Approximate values from a learned model for materials that may not exist (not calculations):

When SrSb$_2$O$_4$ (R3) (temperature: 300) is calculated with ML-r²SCAN, the κ$_L$ (avg., isotopically pure, 300 K, r2SCAN-BTE) is 1.43 W/m-K.
When a P monovacancy (V(P)) in Ce1 Fe4 P12 (Im-3) is calculated with ML-DD-RSH-CAM (remark: further charges may be stable), the charge-state transition level (+/0) referenced to the VBM is 0.31 eV.
We ran ML-HSE06 on amorphous silicon yttrium aluminum scandium oxide (Si$_{0.43}$Y$_{0.39}$Al$_{0.11}$Sc$_{0.07}$O$_{1.715}$) (remark: a learned potential made the glass) and found that its predicted band gap including tail states is 5.70 eV.
We ran ML-r2SCAN with HSE06 band edges on a Cr$_3$Ga contact on InAlAs$_2$(001) (remark: this method failed a lab check) and found that its n-type SBH is 0.54 eV.
We ran ML-r²SCAN on Rb$_2$Ga$_2$Sb$_2$O$_7$ (P-3m1) and found that its clamped-ion dielectric permittivity ε(∞) is 3.09.
When Li$_{10}$Lu$_2$S$_7$O (Immm) is calculated with ML-r2SCAN+rVV10, the κ$_L$ (avg., isotopically pure, 300 K, r2SCAN-BTE) is 3.5 W/m-K.
We ran ML-r²SCAN on AgNbF$_6$ (P4$_3$32) and found that its effective mass of holes is 11.2 m0.
When Cu$_2$Ag$_5$Mn$_3$ (Cmc2$_1$) is calculated with ML-r²SCAN, the ΔE$_f$ is 0.06 eV per atom.
When the DyPaC$_2$ (001) surface (P2/m) is calculated with ML-RPBE, the DFT (RPBE) adsorption energy for C* is 2.02 eV.
When ScAu$_2$Al (Cmcm) is calculated with ML-r²SCAN, the ΔE$_f$ is -0.71 eV per atom.
When the Lu$_3$In$_2$P$_6$ (20-1) surface (C2/m) is calculated with ML-r2SCAN+rVV10, the work function φ is 4.70 eV.
We ran ML-HSE06 on the PdGa$_2$O$_5$ (110) surface (C2/c) (from the bulk band edges) and found that its ionization potential is 8.20 eV.
We ran ML-r²SCAN on the NbCoC$_2$ (10-14) surface (R-3m) and found that its work function φ is 4.36 eV.
When LaCu$_3$Bi$_3$Sb$_9$Ir$_6$ (R-3) is calculated with ML-r²SCAN, the predicted band gap is 0.05 eV.
We ran ML-DD-RSH-CAM on the point defect $\mathrm{V_{As}}$ in TlGa$_2$AlAs$_4$ (I-4) (remark: further charges may be stable) and found that its charge-state transition level (0/-) referenced to the VBM is 0.79 eV.
We ran ML-r²SCAN on La$_4$IrSn$_3$ (Pmm2) and found that its plasma energy ħω_p is 2.26 eV.
We ran ML-r²SCAN on Na$_3$Zn$_2$Be$_2$Al$_3$S$_{10}$ (P2$_1$) and found that its predicted band gap is 4.01 eV.
When K$_2$Sb$_4$O$_{11}$ (C2/m) is calculated with ML-r²SCAN, the shear modulus is 43.0 GPa.
We ran ML-DD-RSH-CAM with spin-orbit coupling on Hf$_2$Zn$_2$InGa$_3$N$_8$ (Cc) and found that its predicted band gap is 3.38 eV.
We ran ML-r2SCAN+rVV10 on AuSnAsRh$_3$ (P2$_1$/m) and found that its ΔE$_f$ is -0.29 eV per atom.
We ran ML-HSE06 on CsSn$_7$Se$_{14}$ (R-3) and found that its predicted band gap is 0.00 eV.
We ran ML-r2SCAN+rVV10 on Rb$_2$AgInBr$_6$ (P2$_1$/c) (remark: without LO-TO splitting) and found that its top zone-centre optical mode is 199 cm⁻¹.
We ran ML-PBEsol + spin-orbit coupling on Ta7CoNi3S14 (Pmmm) and found that its intrinsic resistivity at 300 K is 110 uOhm cm.
We ran ML-r²SCAN on SrLi$_4$Mg$_3$W$_4$O$_{18}$ (P-1) and found that its bulk elastic modulus is 87 GPa.